# Output of a DFT surrogate for real and hypothetical materials (not calculations)

C14H8Ag2N8 in P-1 by ML-r²SCAN -> bulk modulus B 19.3 GPa